Estimates from a network trained on simulations (not simulated directly)

Q: What does ML-HSE give for CdLa<sub>2</sub>O<sub>4</sub>(100) (No. 62) (from the bulk band edges)?
A: The valence band maximum below the vacuum level is 5.56 eV.

Task: estimate the ML model of a dielectric-dependent hybrid with spin–orbit coupling result for the AgNbO<sub>3</sub>–LaLu<sub>0.25</sub>Sc<sub>0.75</sub>O<sub>3</sub> heterointerface on BaTiO<sub>3</sub>(001) (remark: this method failed a lab check).
Answer: electron barrier from the first layer into the second layer 3.41 eV

Task: estimate the ML-HSE result for CaSe<sub>2</sub>Zn (No. 33).
Answer: predicted band gap E<sub>g</sub> 3.19 eV

Q: What does ML-r²SCAN give for Ca<sub>2</sub>PtS<sub>4</sub> (No. 43)?
A: The ε<sub>∞</sub> (r2SCAN) is 7.52.

Task: estimate the ML-r²SCAN result for Tl3Ga4AlSe12S8 (P1).
Answer: ε<sub>∞</sub> (r2SCAN) 6.46

Q: What does ML-r2SCAN+rVV10 give for I41/a CaMoO4(101) on Fddd TiGe2(111) (remark: this method failed a lab check)?
A: The interfacial work of separation is 0.65 J/m2.

Q: What does ML-r2SCAN+rVV10 give for a film of Pd(111) on TiAl-terminated Ti<sub>3</sub>AlC(001) (remark: this method failed a lab check)?
A: The interfacial work of separation is 4.61 J/m2.

Q: What does an ML model of a dielectric-dependent hybrid with spin–orbit coupling give for the β-InGaO<sub>3</sub>–β-Al<sub>1.25</sub>In<sub>0.25</sub>Ga<sub>0.5</sub>O<sub>3</sub> heterointerface on β-In<sub>0.25</sub>Ga<sub>1.75</sub>O<sub>3</sub>(001) (remark: this method failed a lab check)?
A: The electron barrier from the first layer into the second layer is 1.15 eV.

Task: estimate the ML-HSE result for a Rh-for-Mg substitution in ordered Mg<sub>0.4</sub>Cd<sub>0.6</sub>Se (No. 119) (remark: further charges may be stable).
Answer: charge-state transition level (+1/0) referenced to the VBM 0.57 eV

Q: What does ML-r2SCAN+rVV10 give for I4/mcm SrS2(112) on P63/mmc GaSe(0001) (remark: this method failed a lab check)?
A: The interfacial work of separation is 0.32 J/m2.

Task: estimate the ML-r2SCAN+rVV10 result for Ca<sub>2</sub>InSbSe<sub>5</sub> (No. 36).
Answer: electron band mass 0.32 m₀

Task: estimate the ML-r2SCAN+rVV10 result for Te-Ti-Se-As glass (25 at.% Ti, 11 at.% Se and 7 at.% As, balance Te) (remark: a learned potential made the glass).
Answer: ρ 5.15 g/cc